Estimates, from a fitted model

For each compound: ML-estimated band gap [eV]; ML-estimated highest zone-centre phonon frequency [cm⁻¹]; ML-estimated atomic volume [Å³/atom]
BaCeAgS3 is 2.10, 280, 25.4
Al$_{0.9}$In$_{0.1}$N is 4.96, 800, 10.90
Ga$_{0.65}$Sb$_{1.35}$Te$_{0.3}$ is 0.53, 220, 29.8
Ho3ReO8 is 1.91, 830, 12.37
Cs$_{0.96}$Rb$_{0.04}$InSn$_2$Se$_6$ is 1.88, 260, 31.7
ZnGeBN$_3$ is 3.79, 1100, 10.06
BaAg$_2$SnTe$_{0.08}$S$_{3.92}$ is 1.77, 360, 25.0
RbNiI$_3$ is 1.48, 210, 35.3
P$_2$BaSe$_6$ is 2.36, 450, 28.4
GeY2S3.96Se0.04 [I-4] is 2.16, 360, 22.4
Rb$_2$SbO$_3$ [Pnn2] is 3.10, 690, 20.4
Nd0.47La1.53Ti2O7 is 3.55, 810, 12.51
KBa2SbTe5 is 0.94, 190, 38.1
GdSr4PO8 is 5.65, 900, 15.04
FeS$_4$ is 1.34, 510, 19.47
Na$_2$Zn(SnO$_3$)$_2$ is 3.53, 710, 12.46
Ti$_{0.85}$Ge$_{0.15}$Se$_2$ is 0.19, 330, 21.9
Cs$_{3.3}$Rb$_{0.7}$SrSn$_3$Se$_9$ is 2.07, 260, 34.8
BaAl2Sb2O7 is 4.00, 920, 17.04
B25FeO39 is 3.49, 1700, 9.78
ZnSi$_3$SO$_{10}$ is 7.50, 1300, 12.98
H6PdO2Cl2 is 3.60, 3000, 12.31
N0.8C0.2 is 4.62, 2700, 12.50
LiF$_2$ is 3.22, 650, 9.82
SmSc(NbO4)2 is 4.60, 830, 12.27
Na$_{0.25}$K$_{0.75}$LiZnS$_2$ is 3.61, 430, 20.4
LiGa$_{0.44}$In$_{0.56}$Te$_2$ is 1.80, 340, 30.6
BiGaSe$_3$ [Cc] is 1.29, 260, 27.2
CsLiTe$_2$Zn is 2.64, 330, 31.4
K$_3$Nb$_9$HgCu$_3$O$_{28}$ is 2.26, 910, 13.20
ErGeCuSe$_3$ is 1.34, 240, 22.3
CdTeSb$_{0.0097}$P$_{0.0003}$ is 1.48, 150, 33.3